Estimates for ideal, clean interfaces

Crystal; Functional; Work of separation [J/m²]
R-3m PtCoO2(11-20) on Fm-3m ZrN(100); ML-r2SCAN+rVV10; 2.87